Estimated by a model fitted to DFT

Crystal  System  Method  Pair binding energy (N_C(0) + O_C(0) → N_C–O_C(0)) [eV]
cubic diamond (C)  nearest-neighbor pair of O in place of one C atom and N substituting for C  ML-predicted HSE06  3.74